formula  functional  remark  Young's modulus [GPa]
non-crystalline Hf$_{0.49}$Al$_{0.38}$La$_{0.13}$O$_{1.75}$  ML-r2SCAN+rVV10  a learned potential made the glass  135
non-crystalline Te$_{0.84}$Hf$_{0.16}$O$_x$  ML-r2SCAN+rVV10  a learned potential made the glass  51.6
amorphous Al65As35 oxide  ML-r2SCAN+rVV10  a learned potential made the glass  115
non-crystalline Ta$_{0.8}$Zr$_{0.16}$Ti$_{0.04}$O$_{2.4}$  ML-r2SCAN+rVV10  a learned potential made the glass  97
non-crystalline Nb$_{0.67}$Ba$_{0.33}$O$_2$  ML-r2SCAN+rVV10  a learned potential made the glass  52.7
non-crystalline Ge$_{0.62}$Si$_{0.18}$B$_{0.14}$Y$_{0.06}$O$_{1.9}$  ML-r2SCAN+rVV10  a learned potential made the glass  48.7
amorphous Si41Mo30Al22Ba7 oxide  ML-r2SCAN+rVV10  a learned potential made the glass  53
non-crystalline Al$_{0.72}$B$_{0.22}$Ti$_{0.06}$O$_{1.53}$  ML-r2SCAN+rVV10  a learned potential made the glass  134
non-crystalline W$_{0.8}$P$_{0.16}$Bi$_{0.04}$O$_{2.86}$  ML-r2SCAN+rVV10  a learned potential made the glass  38.1
non-crystalline Hf$_{0.94}$Sc$_{0.06}$O$_{1.97}$  ML-r2SCAN+rVV10  a learned potential made the glass  151
amorphous Pb71As29 oxynitride with 14% N  ML-r2SCAN+rVV10  a learned potential made the glass  35.3
non-crystalline Si$_{0.69}$Ge$_{0.31}$O$_x$  ML-r2SCAN+rVV10  a learned potential made the glass  60